1L-MoS2/Pt3Sn(111) by ML-r2SCAN+rVV10 -> unrelaxed W_sep 0.9 J/m2
1L-WSi2N4/ruthenium(10-11) by ML-r2SCAN+rVV10 -> unrelaxed W_sep 0.6 J/m2
1L-GeSe/titanium diselenide by ML-r2SCAN+rVV10 -> unrelaxed W_sep 0.3 J/m2
1L-SnSe/arsenic(01-12) by ML-r2SCAN+rVV10 -> unrelaxed W_sep 0.4 J/m2